A fitted model's guesses for real and hypothetical materials

When the H_i defect in YZrMoHO7 (No. 216) (at the defect's most favorable μ limit) is calculated with ML-r2SCAN with HSE06 band edges (remark: further charges may be stable), the defect formation energy E^f for a mid-gap Fermi level is -0.06 eV.
When the Pd_Ag defect in Li2Ga2CuAgS5 (No. 122) (at the defect's most favorable μ limit) is calculated with ML-r2SCAN with HSE06 band edges (remark: further charges may be stable), the defect formation energy E^f for a mid-gap Fermi level is 0.85 eV.